Predictions of a model fitted to DFT for known or invented materials

As2K2S6Sn (P-3, trigonal) by ML-r2SCAN+rVV10 => formation energy -0.7 eV/atom
PbSc2Te (I41/amd, tetragonal) by ML-r2SCAN+rVV10 => formation energy -1.0 eV/atom
Tl3NbF7 (Cm) by ML-r²SCAN => formation energy -2.6 eV/atom
NaSmW2O8 (I-4) by ML-r2SCAN+rVV10 => formation energy -2.8 eV/atom
In2S9Zn6 (P-3m1, trigonal) by ML-r²SCAN => formation energy -0.8 eV/atom
Mn4BeV2Ge6 (P6/mmm) by ML-r²SCAN => formation energy -0.2 eV/atom
Ga12La13Mo6Pt8 (I4/mmm, tetragonal) by ML-r²SCAN => formation energy -0.8 eV/atom
AlCsPSe8Ta8 (P4, tetragonal) by ML-r2SCAN+rVV10 => formation energy -0.9 eV/atom
CdCrO6Sn (P42nm, tetragonal) by ML-r²SCAN => formation energy -1.6 eV/atom
Eu5Ge3S12 (Pmc21, orthorhombic) by ML-r²SCAN => formation energy -1.5 eV/atom
Zr3NbNi2 (Fd-3m) by ML-r²SCAN => formation energy -0.2 eV/atom
IO8RbS2 (C2/m, monoclinic) by ML-r²SCAN => formation energy -1.3 eV/atom